Surrogate-model predictions for materials that may not exist (not simulated directly)

tetragonal AgAlS2(103) with a tetragonal W5Si3(101) overlayer
functional: ML-r2SCAN+rVV10 with HSE06 band edges
remark: this method failed a lab check
Schottky barrier height for electrons: 1.46 eV